Estimated by a model fitted to DFT

4H-SiC, 1NN complex of the Ti_Si substitutional defect with a single C interstitial by estimated HSE06 => energy released by the reaction Ti_Si(0) + C_i(+1) → Ti_Si–C_i(+1) 0.96 eV
diamond (C), F occupying one C site with C at an interstitial site as its nearest neighbour by estimated HSE06 (remark: shallow levels aren't counted) => +2/+1 level relative to the VBM 0.07 eV
hafnon, HfSiO4, nearest-neighbor pair of interstitial potassium and nitrogen replacing an oxygen atom by ML-HSE06 (remark: shallow levels aren't counted) => transition level above valence band (+1/0) 2.1 eV
α-quartz SiO2, N_O-C_i pair by ML-predicted HSE06 (remark: shallow levels aren't counted) => ε(-1/-3) above the valence band maximum 6.99 eV